Q: What does ML-r2SCAN with HSE06's shift give for (Al2O3)0.491(B2O3)0.194(Li2O)0.167(SiO2)0.148 glass (remark: a learned potential made the glass; this method failed a lab check)?
A: The estimated Tauc gap is 6.24 eV.